Estimates from a network trained on simulations for materials that may not exist:

amorphous Al24Si9.9Sc4.2O62 by ML-r2SCAN (remark: a learned potential made the glass) => formation energy -3.13 eV/atom
amorphous Si18.2Al13.7Ta3.2O64.9 by ML-r2SCAN (remark: a learned potential made the glass) => formation energy -2.97 eV/atom
amorphous As57Y39La4 oxide by ML-r2SCAN (remark: a learned potential made the glass) => formation energy -2.69 eV/atom
amorphous Mg46Si33Ta21 oxynitride with 23% N by ML-r2SCAN (remark: a learned potential made the glass) => formation energy -2.47 eV/atom
amorphous Si27.5La10.7O43.3N18.5 by ML-r2SCAN (remark: a learned potential made the glass) => formation energy -2.54 eV/atom
amorphous Si18.7Y15Al6.9O37.4N22 by ML-r2SCAN (remark: a learned potential made the glass) => formation energy -2.56 eV/atom
amorphous Si15.3Al13.3Y11.7O42.3N17.3 by ML-r2SCAN (remark: a learned potential made the glass) => formation energy -2.66 eV/atom
amorphous Si23.8Sc8.5Y4.8O53.4N9.4 by ML-r2SCAN (remark: a learned potential made the glass) => formation energy -2.89 eV/atom
amorphous GeSiS (atomic ratio Ge:Si:S = 29:10:61) by ML-r2SCAN+D3 (remark: a learned potential made the glass) => formation energy -0.37 eV/atom
amorphous GeSbTe (atomic ratio Ge:Sb:Te = 17:21:62) by ML-r2SCAN+D3 (remark: a learned potential made the glass) => formation energy 0.02 eV/atom
amorphous Al49Sb40Ta11 oxynitride with 30% N by ML-r2SCAN (remark: a learned potential made the glass) => formation energy -1.97 eV/atom
amorphous Al47Sc33Si20 oxide by ML-r2SCAN (remark: a learned potential made the glass) => formation energy -3.27 eV/atom
amorphous Si30.1Sc4.8Ta1.8O46.2N17.1 by ML-r2SCAN (remark: a learned potential made the glass) => formation energy -2.42 eV/atom
amorphous Al17.2Si15.5La8.2O39N20.1 by ML-r2SCAN (remark: a learned potential made the glass) => formation energy -2.50 eV/atom
amorphous Ge84Sc10Ta6 oxynitride with 18% N by ML-r2SCAN (remark: a learned potential made the glass) => formation energy -1.96 eV/atom
amorphous Te24Ta8O68 by ML-r2SCAN (remark: a learned potential made the glass) => formation energy -1.80 eV/atom